Machine-learning estimates, not calculations

Calculations on a complex of substitutional B on the W sublattice and an extra, interstitial F atom in bulk 2H-WSe2 with surrogate HSE06 (remark: shallow levels aren't counted) yield a ε(-1/-2) above the valence band maximum of 0.68 eV. With estimated HSE06, we obtain for Fe on Cu's site next to Re on Cu's site in cuprite Cu2O (remark: shallow levels aren't counted) a transition level for +1/0 relative to the VBM of 1.61 eV.